Learned estimates of DFT results:

When Tl2AgPaO4 (space group R-3m) (at 300 K) is calculated with ML-r²SCAN+rVV10, the phonon thermal conductivity parallel to c is 0.96 W/(m·K). When Li10CaMnFe2O11 (space group P-1) (at 300 K) is calculated with ML-r²SCAN+U, the phonon thermal conductivity parallel to c is 4.7 W/(m·K). When Zn2CrTi3O8 (space group P6_3cm) (at 300 K) is calculated with ML-r²SCAN+U, the phonon thermal conductivity parallel to c is 11.4 W/(m·K). When KTlGe2Cl6 (space group C2/c) (at 300 K) is calculated with ML-r²SCAN+rVV10, the phonon thermal conductivity parallel to c is 0.46 W/(m·K). We ran ML-r²SCAN+rVV10 on BeYAlSe4 (space group I-4) (at 300 K) and found that its phonon thermal conductivity parallel to c is 1.77 W/(m·K). We ran ML-DFT (r2SCAN) on CoMnLiS4 (space group Imma) (at 300 K) and found that its phonon thermal conductivity parallel to c is 14.2 W/(m·K). When lithium metathioborate (LiBS2) (space group P6_3/mmc) (at 300 K) is calculated with ML-DFT (r2SCAN), the phonon thermal conductivity parallel to c is 1.84 W/(m·K). When CrScO3 (space group P2_1/c) (at 300 K) is calculated with ML-r²SCAN+U, the phonon thermal conductivity parallel to c is 5.6 W/(m·K).